Estimated by a model fitted to DFT

crystal	space group	system	functional	pair binding energy (Mg_Al(-1) + K_i(-1) → Mg_Al–K_i(-2)) [eV]
α-Al2O3	R-3c	K_i interstitial beside Mg replacing an Al atom	surrogate HSE06	0.04